Machine-learning estimates, not calculations

{"compound": "monoclinic HfO2", "space_group": "P21/c", "system": "complex of a single Ba atom replacing Hf and a vacancy left by a missing Hf atom at nearest-neighbour separation", "method": "ML-HSE06", "pair binding energy (Ba_Hf(-2) + v_Hf(0) → Ba_Hf–v_Hf(-2)) [eV]": 2.23}
{"compound": "monoclinic ZrO2", "system": "sodium in place of one zirconium atom beside nitrogen replacing an oxygen atom", "method": "ML-estimated HSE06", "pair binding energy at total charge -2 [eV]": 1.26}
{"compound": "4H-SiC", "system": "complex of Br at a C site and N at a Si site", "method": "estimated HSE06", "remark": "shallow levels aren't counted", "transition level above valence band (+1/0) [eV]": 2.35}
{"compound": "wurtzite AlN", "system": "vacancy left by a missing Al atom directly beside an extra Cr atom between lattice sites", "method": "ML-HSE06", "binding energy of the neutral pair [eV]": 6.94}
{"compound": "zinc-blende InP", "system": "O-on-P substitution as a nearest neighbour of substitutional B on the In site", "method": "ML-HSE06", "remark": "shallow levels aren't counted", "0/-1 level, VBM-referenced [eV]": 1.29}
{"compound": "Si", "system": "Hf(Si) diffusing via V(Si) in the +1 charge state, diamond-cubic", "method": "surrogate r2SCAN", "migration energy [eV]": 2.35}
{"compound": "zinc-blende ZnTe", "system": "Sb atom at an interstitial site with charge +3", "method": "estimated HSE06", "diffusion barrier [eV]": 1.19}
{"compound": "β-Ga2O3", "system": "first-neighbour pair formed by the K interstitial and Al occupying one Ga site", "method": "ML-predicted HSE06", "binding energy (positive if they attract) (Al_Ga(0) + K_i(+1) → Al_Ga–K_i(+1)) [eV]": 0.07}
{"compound": "bulk 2H-MoS2", "system": "Zn_Mo-C_i complex", "method": "surrogate HSE06", "remark": "shallow levels aren't counted", "location of ε(0/-1) above the valence band edge [eV]": 0.45}
{"compound": "ZnO", "space_group": "P63mc", "system": "Br migration by the interstitial mechanism, wurtzite, charge +3", "method": "surrogate r2SCAN", "energy barrier for diffusion (excluding formation) [eV]": 0.9}
{"compound": "C", "space_group": "Fd-3m", "system": "Bi on C's site next to vanadium (V, which isn't a vacancy) on C's site", "method": "estimated HSE06", "remark": "shallow levels aren't counted", "(2-/-) defect level below the bottom of the conduction band [eV]": 0.27}
{"compound": "diamond-cubic Ge", "space_group": "Fd-3m", "system": "F on Ge's site next to P on Ge's site", "method": "estimated HSE06", "remark": "shallow levels aren't counted", "+1/0 charge-state transition energy above the VBM [eV]": 0.31}
{"compound": "Cu2O", "space_group": "Pn-3m", "system": "interstitial Pt atom carrying total charge +1, cuprite", "method": "surrogate r2SCAN", "long-range migration barrier [eV]": 0.73}
{"compound": "ZrSiO4", "space_group": "I41/amd", "system": "first-neighbour pair formed by a single Ti atom replacing Si and the Li_i defect", "method": "estimated HSE06", "remark": "shallow levels aren't counted", "ε(-1/-2) − E_V [eV]": 6.28}
{"compound": "Al2O3", "space_group": "C2/m", "system": "migration of interstitial Ru, θ-phase, charge +3", "method": "estimated r2SCAN", "rate-limiting migration barrier [eV]": 1.39}
{"compound": "cubic GaAs", "system": "1NN complex of P occupying one Ga site with the V_Ga defect", "method": "surrogate HSE06", "remark": "shallow levels aren't counted", "+1/0 thermodynamic level (from VBM) [eV]": 0.04}
{"compound": "wurtzite BeO", "system": "C on the Be site next to substitutional F on the O sublattice", "method": "surrogate HSE06", "binding energy for C_Be(-2) + F_O(+1) → C_Be–F_O(-1) [eV]": 3.68}
{"compound": "GaSb", "space_group": "F-43m", "system": "Mo_i with charge +1, zinc-blende", "method": "ML-predicted HSE06", "migration barrier [eV]": 1.16}
{"compound": "zinc-blende AlAs", "system": "nearest-neighbor pair of an O atom occupying an As site and Ga at an As site", "method": "estimated HSE06", "binding energy (positive if they attract) (Fermi level at mid-gap) [eV]": 0.74}
{"compound": "orthorhombic Si2N2O", "system": "Mo on Si's site next to interstitial C", "method": "estimated HSE06", "remark": "shallow levels aren't counted", "thermodynamic 0/-1 level above the valence band [eV]": 3.9}
{"compound": "InGaZnO4", "space_group": "P2/m", "system": "Sr(i)(+2), ordered crystalline", "method": "estimated r2SCAN", "migration energy [eV]": 1.35}
{"compound": "hexagonal GaN", "system": "1NN complex of As on the N sublattice with Fe at an interstitial site", "method": "ML-predicted HSE06", "binding energy, neutral complex from neutral partners [eV]": 0.25}
{"compound": "alpha-quartz SiO2", "space_group": "P3221", "system": "Zn on the Si site beside F replacing an O atom", "method": "ML-predicted HSE06", "binding energy (positive if they attract) (F_O(+1) + Zn_Si(-2) → F_O–Zn_Si(-1)) [eV]": 4}
{"compound": "bixbyite In2O3", "system": "substitutional Ca on the In site and Na on the In sublattice on neighbouring sites", "method": "ML-estimated HSE06", "remark": "shallow levels aren't counted", "transition level below conduction band (-1/-2) [eV]": 1.11}